Calculated results with some random noise added

crystal	system	functional	remark	+1/0 level, VBM-referenced [eV]
4H-SiC	B on Si's site next to Mg on Si's site	approximate HSE06	B_Si–Mg_Si can rearrange into a lower defect	0.35